# A fitted model's guesses for possibly hypothetical materials

an ML model of a dielectric-dependent hybrid+SOC run on Ba0.5Pb0.5Hf0.25Sn0.75O3/SrHf0.75Ti0.25O3 heterojunction on a (001) Ba0.5Sr0.5Zr0.75Hf0.25O3 substrate (remark: this method failed a lab check) finished: barrier height for holes going from Ba0.5Pb0.5Hf0.25Sn0.75O3 to SrHf0.75Ti0.25O3 = 0.24 eV